Within ML-r2SCAN+rVV10 and r2SCAN, Mg5Be2Cd10Hg3Se20 [I-42m] is found to have an IR intensity of the most intense mode of 1231 km/mol. Within ML-r2SCAN+U and HSE06, Sb2FeTeO6 [P1] is found to have an IR intensity of the most intense mode of 1130 km/mol. monoclinic Ba1 Ca1 O6 Si2 [P21/m] was studied in ML-r2SCAN, where its IR intensity of the most intense mode equals 970 km/mol. rhombohedral Ca1 Cu8 Np4 S16 Sn3 [R3m] was studied in ML-r2SCAN, where its IR intensity of the most intense mode equals 1801 km/mol. CdSnF6 [P42/n] was studied in ML-r2SCAN+rVV10 and r2SCAN, where its IR intensity of the most intense mode equals 521 km/mol. monoclinic Ba1 La1 Mn1 O6 Ta1 [Pc] was studied in ML-r2SCAN+U and HSE06, where its IR intensity of the most intense mode equals 1112 km/mol. hexagonal Li2 O3 Pb1 [P63/mcm] was studied in ML-r2SCAN, where its IR intensity of the most intense mode equals 1313 km/mol. Within ML-r2SCAN+U and HSE06, orthorhombic O6 Sc1 Y3 [Ibca] is found to have an IR intensity of the most intense mode of 1504 km/mol. Within ML-r2SCAN, FrCr5Po4S4 [P-1] is found to have an IR intensity of the most intense mode of 588 km/mol. monoclinic F1 O3 Sb1 Te1 [P21/c] was studied in ML-r2SCAN+U and HSE06, where its IR intensity of the most intense mode equals 928 km/mol. Within ML-r2SCAN+U+rVV10 and HSE06, monoclinic Cl2 Fe1 O8 [C2/m] is found to have an IR intensity of the most intense mode of 1921 km/mol. Within ML-r2SCAN+rVV10 and r2SCAN, C6H12Cl2GeTe2 [Cmc21] is found to have an IR intensity of the most intense mode of 225 km/mol. monoclinic P1 Ru1 S1 [P21/c] was studied in ML-r2SCAN, where its IR intensity of the most intense mode equals 582 km/mol. ZnBeSe2 [I-42d] was studied in ML-r2SCAN, where its IR intensity of the most intense mode equals 554 km/mol. triclinic B6 Mn1 O18 Sr6 Y1 [P-1] was studied in ML-r2SCAN+U and HSE06, where its IR intensity of the most intense mode equals 5158 km/mol. monoclinic Al1 O4 V1 [P2/c] was studied in ML-r2SCAN, where its IR intensity of the most intense mode equals 1689 km/mol. Within ML-r2SCAN, Ra2LaTaO6 [P-4n2] is found to have an IR intensity of the most intense mode of 2692 km/mol. Within ML-r2SCAN, Bi2ZnPtO6 [P21/c] is found to have an IR intensity of the most intense mode of 1098 km/mol. hexagonal Cl3 Y1 [P63/m] was studied in ML-r2SCAN+rVV10 and r2SCAN, where its IR intensity of the most intense mode equals 378 km/mol. Within ML-r2SCAN+U and HSE06, triclinic Ca3 F8 Zn1 [P1] is found to have an IR intensity of the most intense mode of 459 km/mol. Within ML-r2SCAN+rVV10 and r2SCAN, triclinic C12H8F6O3 [P-1] is found to have an IR intensity of the most intense mode of 2386 km/mol. Within ML-r2SCAN and HSE06, monoclinic Ca1 O6 Sr2 Te1 [P21/c] is found to have an IR intensity of the most intense mode of 820 km/mol. cubic Al1 Hf1 Ir1 Mg1 [F-43m] was studied in ML-r2SCAN, where its IR intensity of the most intense mode equals 994 km/mol.